Properties predicted by machine learning for possibly hypothetical materials:

With ML-r²SCAN+rVV10, we obtain for a fcc Al(111)/orthorhombic W2C(111) junction (remark: this method failed a lab check) an ideal work of separation (W_sep) of 3.61 J m⁻².
With ML-r²SCAN+rVV10, we obtain for a rhombohedral CaCN2(01-12)/tetragonal CuGaSe2(110) junction (remark: this method failed a lab check) an ideal work of separation (W_sep) of 0.73 J m⁻².